| Crystal | Space group | Method | Second-order elastic constant C66 [GPa] |
|---|---|---|---|
| LiPbAsS3 | P2_1/c, monoclinic | ML-r2SCAN meta-GGA | 16.8 |
| TiMn3O8 | P1, triclinic | ML-r2SCAN meta-GGA | 95.5 |